Rough figures, taken from calculations and perturbed at random

formula & space group & system & theory & remark & result \\
\hline
silicon & - & vacant silicon site beside selenium in place of one silicon atom & approximate HSE06 & - & 0/-1 level relative to the VBM 1.28 eV \\
Hf0.5Zr0.5O2 in hafnia's polar orthorhombic form, with Hf and Zr in alternate (001) planes & - & C-on-O substitution directly beside Y at a site normally held by Zr & approximate HSE06 & - & Fermi-level-dependent binding energy at the conduction band's bottom -1.11 eV \\
Al2O3 & - & W on interstitial sites in charge state +2, θ-phase, unpaired electrons: 2 & approximate HSE06 & - & energy barrier for diffusion (excluding formation) (along [0 1 0]) 0.78 eV \\
wurtzite GaN & - & single Ge atom replacing Ga and a single Fe atom replacing Ga on neighbouring sites & approximate HSE06 & - & pair binding energy (Fe_Ga(0) + Ge_Ga(+1) → Fe_Ga–Ge_Ga(+1)) 0.23 eV \\
anatase TiO2 & - & Mg replacing a Ti atom next to a Mg atom occupying a Ti site & approximate HSE06 & the host may rearrange around Mg_Ti–Mg_Ti(0) & neutral binding energy 0.81 eV \\
monoclinic HfO2 & - & fluorine at an oxygen site paired with a Zr_Hf substitution & approximate HSE06 & - & complex binding energy, F_O(0) + Zr_Hf(-1) → F_O–Zr_Hf(-1) 0.35 eV \\
beta-Si3N4 & P63/m & complex of an Al_Si substitution and a Ti_Si substitution & approximate HSE06 & - & binding energy (positive if they attract) (Al_Si(0) + Ti_Si(0) → Al_Si–Ti_Si(0)) -0.47 eV \\
Si2N2O & Cmc21 & substitutional B on the Si sublattice next to N substituting for O & approximate HSE06 & - & binding energy for E_F pinned at the conduction band's bottom -1.35 eV \\
4H-SiC & - & Be_Si-N_C pair & approximate HSE06 & - & binding energy of the neutral pair 4.34 eV \\
h-BN & P63/mmc & C_B-Mg_B complex & approximate HSE06 & - & binding energy for C_B(+1) + Mg_B(-1) → C_B–Mg_B(0) 1.84 eV \\
Co & - & Co-site Ta with an adjacent Co vacancy, hcp & approximate r2SCAN & - & migration energy (in all three dimensions) 1.13 eV \\
InGaZnO4 & P2/m & Li_Zn substitutional defect next to the Li-on-Zn substitution, an ordered alloy & approximate HSE06 & - & binding energy (positive if they attract) (Fermi level at mid-gap) -0.4 eV \\